Formula  Functional  Remark  E_form [eV atom⁻¹]
amorphous Ba0.81Mg0.19O  ML-r²SCAN+rVV10  a learned potential made the glass  -2.8